Values estimated by a neural network for real and hypothetical materials (not calculations)

Task: estimate the ML-r2SCAN with HSE06 band edges result for the calcium monosilicide/germanium (001) interface (remark: this method failed a lab check).
Answer: barrier height Φ_Bn 0.4 eV

Q: What does ML-r2SCAN with hybrid band edges give for a gallium nitride channel with an a-Ga0.9Nb0.1O1.6 dielectric (remark: a learned potential made the glass; this method failed a lab check)?
A: The conduction-band edge of the insulator above that of the semiconductor is 0.7 eV.

Q: What does ML-r2SCAN meta-GGA give for amorphous Ta76Ba24 oxide (remark: a learned potential made the glass)?
A: The ε(0) is 17.

Task: estimate the ML-r2SCAN meta-GGA result for K3Li(SO4)2 in P-3m1.
Answer: electron effective mass 0.5 m_e

Task: estimate the ML-r2SCAN, quasi-harmonic to first order result for Pb4CdF10 in R-3m.
Answer: α_V/3 at 300 K (r2SCAN) 21 ppm/K

Task: estimate the ML-r2SCAN meta-GGA result for (Y,Sc)O_x-inserted amorphous SiO2/HfO2 (inserted cations: 75% Y, 25% Sc) (remark: a learned potential made the glass; this method failed a lab check; the HfO2 is largely crystalline).
Answer: gate threshold voltage shift -0.33 V

Task: estimate the ML-r2SCAN meta-GGA result for Ho3InS6 in Pnnm (at 300 K).
Answer: isotopically pure lattice thermal conductivity 1.6 W/(m K)

Q: What does ML-HSE06+SOC give for the Si0.5625Ge0.3125Sn0.125/In0.1875Al0.8125As0.5P0.5 heterojunction, (001) orientation, at the in-plane lattice constant of GaAs (remark: this method failed a lab check)?
A: The conduction-band edge of the second layer above that of the first layer is 0.1 eV.

Task: estimate the ML-r2SCAN+rVV10 result for Sr2LaPaSe6 in R3.
Answer: effective mass (holes) 3 m_e

Task: estimate the ML-r2SCAN+rVV10 result for LiHg2Cl5 in P21/m (remark: without LO-TO splitting).
Answer: top zone-centre optical mode 388 cm^-1

Q: What does ML-r2SCAN meta-GGA give for the (211) surface of Na3W4O12 in Im-3?
A: The specific surface energy is 1.3 J m-2.

Q: What does ML-r2SCAN+rVV10 with HSE06 band edges give for a phosphorus dopant on a sulfur site in K2Au2SnS4 in P-1 (remark: further charges may be stable)?
A: The E(0/-) - E_VBM is 1.4 eV.

Task: estimate the ML-r2SCAN meta-GGA result for La3NaSnS7 in C2.
Answer: high-frequency relative permittivity 6.1

Q: What does ML-r2SCAN+rVV10 give for amorphous La65Si35 oxynitride with 62% N (remark: a learned potential made the glass)?
A: The density is 5.5 g/cm³.

Task: estimate the ML-r2SCAN+U result for the (100) facet of MnAs2O4 in P21/c (from the bulk band edges).
Answer: ionization energy 5.8 eV

Task: estimate the ML-r2SCAN+rVV10 result for aluminum tantalate (010) on a LaMg (100) substrate (remark: this method failed a lab check).
Answer: interface separation energy 2.2 J m-2

Task: estimate the ML-r2SCAN+rVV10 with HSE06 band edges result for a film of monoclinic bismuth vanadate (010) on RbLaO2 (10-14).
Answer: valence-band edge of the film above that of the substrate -0.8 eV

Task: estimate the ML model of a dielectric-dependent hybrid+SOC result for β-Al0.75Ga1.25O3/β-Al1.5In0.5O3 on β-Al0.5In0.5GaO3(010) (remark: this method failed a lab check).
Answer: valence-band edge of the first layer above that of the second layer 0.3 eV

Task: estimate the ML-r2SCAN+U result for Sr3PuO6 in R-3.
Answer: E_form -3.1 eV per atom

Task: estimate the ML-r2SCAN meta-GGA result for LaPt4Sn6 in Fmm2.
Answer: estimated band gap E_g 0.0 eV

Task: estimate the ML-HSE06 hybrid DFT result for the (10-1) surface of C12H14N2S6 in P-1 (from the bulk band edges).
Answer: ionization energy 5.3 eV

Task: estimate the ML-r2SCAN meta-GGA result for Na4CaCr3O12 in P6322 (remark: without LO-TO splitting).
Answer: top zone-centre optical mode 987 cm^-1

Q: What does ML-r2SCAN meta-GGA give for CCo14Ge in Cmmm?
A: The plasma frequency is 3.5 eV.

Q: What does ML-r2SCAN+rVV10 give for Ga(OH)2Sn·2H2O in C2/c?
A: The electron effective mass is 1.3 m_e.